Machine-learning estimates, not calculations

With ML-predicted r2SCAN+rVV10, we obtain for R-3m NaRhO2(0001) on P4mm BaTiO3(110) a work per unit area to separate the interface into two free surfaces of 0.9 J/m2. Calculations on α-Co2Si(100)/pyrochlore Bi2Ir2O7(100) with ML-predicted r2SCAN+rVV10 yield a work per unit area to separate the interface into two free surfaces of 2.7 J/m2. With ML-predicted r2SCAN+rVV10, we obtain for Pm-3m TiTc(110) on P4/nmm Ta2Se(001) a work per unit area to separate the interface into two free surfaces of 1.7 J/m2. With ML-predicted r2SCAN+rVV10, we obtain for rhombohedral NiTiO3(0001)/cubic BaF2(111) a work per unit area to separate the interface into two free surfaces of 0.9 J/m2. Calculations on P-3m1 Ta2C(0001) on Pm-3m Fe4N(100) with ML-predicted r2SCAN+rVV10 yield a work per unit area to separate the interface into two free surfaces of 5.3 J/m2. With ML-predicted r2SCAN+rVV10, we obtain for tetragonal Y2BiO2(001)/Cu3Au-type VIr3(111) a work per unit area to separate the interface into two free surfaces of 3.3 J/m2. With ML-predicted r2SCAN+rVV10, we obtain for hexagonal SrAg5(10-10)/monoclinic Nb6C5(11-1) a work per unit area to separate the interface into two free surfaces of 2.3 J/m2. With ML-predicted r2SCAN+rVV10, we obtain for cubic Ir(110)/cubic LaMg2(110) a work per unit area to separate the interface into two free surfaces of 4.3 J/m2. With ML-predicted r2SCAN+rVV10, we obtain for cubic Fe(100)/orthorhombic TlF3(101) (remark: this method failed a lab check: work of separation) a work per unit area to separate the interface into two free surfaces of 3.3 J/m2. With ML-predicted r2SCAN+rVV10, we obtain for B2 TlCl(100)/orthorhombic MoO3(100) a work per unit area to separate the interface into two free surfaces of 0.2 J/m2. Calculations on hexagonal Ru(0001)/tetragonal InPS4(100) with ML-predicted r2SCAN+rVV10 (remark: this method failed a lab check: work of separation) yield a work per unit area to separate the interface into two free surfaces of 1.9 J/m2. With ML-predicted r2SCAN+rVV10, we obtain for Fm-3m Rh(111) on Pm-3m SmRh(110) a work per unit area to separate the interface into two free surfaces of 3.8 J/m2.